NdSe(100) [Fm-3m] on an Al2O3(100) [C2/m] substrate; ML-r2SCAN+rVV10 with HSE06 band edges (remark: this method failed a lab check; 4f levels left out); n-type Schottky barrier: 1.05 eV
Cu2ZnSiSe4 (space group Pc), vacancy on the Zn sublattice (V_{Zn}), at the chemical potential limit most favorable to the defect; ML-r2SCAN with HSE06 band edges (remark: further charges may be stable); E_form (E_F at midgap): 0.12 eV
KCsNi2F6 (space group P4/mmm); ML-HSE06 hybrid DFT; estimated E_gap: 6.08 eV
KLa5C2Cl10 (space group P2_1/c); ML-HSE06 hybrid DFT; estimated E_gap: 2.74 eV
U3O8 (space group Cmmm); ML-r2SCAN+U; bulk modulus B_0: 163 GPa
monolayer InSe on Cr(110); ML-r2SCAN+rVV10 with HSE06 band edges (remark: this method failed a lab check); n-type Schottky barrier: 0.93 eV
Bi0.5La0.5LuO3–PbSnO3 heterointerface, pseudomorphic on LaScO3(001); an ML model of a dielectric-dependent hybrid + SOC (remark: this method failed a lab check); VBO (first layer relative to the second layer): 0.41 eV
Si3As2 (space group P6_3/mmc); ML-QSGW; estimated E_gap: 1.53 eV
TeC3O3S (space group Pmc2_1); ML-HSE06 hybrid DFT; estimated E_gap: 2.04 eV
Ca3Cr2Zr3O12 (space group Ia-3d); ML-r2SCAN+U (remark: without LO-TO splitting); highest optical phonon frequency at Γ: 779 cm⁻¹
Ga6As4O15 (space group C2/c); ML-r2SCAN meta-GGA; modulus of elasticity in shear: 26.7 GPa
ZrSiTe contact to single-layer GaS; ML-r2SCAN+rVV10; unrelaxed separation energy per unit area: 0.24 J/m^2
W2Al(001) slab (space group Pnma); ML-r2SCAN meta-GGA; work function φ: 4.53 eV
LaBiCu2O2Se2 (space group P4mm), Sn on Bi's site; ML-r2SCAN with HSE06 band edges (remark: further charges may be stable); ε(0/-1) − E_v: 0.11 eV
CeCrSSe2 (space group P-4m2); ML-r2SCAN meta-GGA; plasma energy: 1.34 eV
amorphous P27Se73; ML-r2SCAN with HSE06's shift (remark: a learned potential made the glass; this method failed a lab check); estimated Tauc bandgap E_g: 1.64 eV
K(110) in contact with SnO2-ended BaSnO3(001) (cubic perovskite structure); ML-r2SCAN+rVV10 with HSE06 band edges; n-type Schottky barrier: -0.74 eV
Pt5YSi(001) slab (space group P4/mmm); ML-RPBE; DFT-RPBE adsorption energy E_ads of H: -0.40 eV
As32Sb36Se32 glass (at.%); ML-r2SCAN meta-GGA (remark: a learned potential made the glass); static relative permittivity: 27.6
Sr2SnGeAs3P (space group P-3); ML-r2SCANh; estimated E_gap: 1.04 eV
Hf28In19P49Te4 glass (at.%); ML-r2SCAN with HSE06's shift (remark: a learned potential made the glass; this method failed a lab check); estimated Tauc bandgap E_g: 1.96 eV
Sr2PbS3 (space group P-3m1); ML-HSE06 hybrid DFT; electronic part of the relative permittivity (ε_el): 5.87
H68Si32 glass (1.882 g/cm3); ML-r2SCAN+rVV10 (remark: a learned potential made the glass); energy of formation: 0.05 eV atom⁻¹
AgMg2GaO4 (space group I-42m), Sn on Mg's site; ML-r2SCAN with HSE06 band edges (remark: further charges may be stable); ε(+1/0) − E_v: 2.27 eV